Approximate values from a learned model (not first-principles results):

crystal; method; remark; unrelaxed W_sep [J m-2]
largely disordered Tl3Zr gate electrode on amorphous zirconia, interfacial oxygen 7 nm⁻²; ML-r2SCAN; a learned potential made the glass; 3.48
crystalline beryllium gate electrode on amorphous zirconia; ML-r2SCAN; a learned potential made the glass; 2.25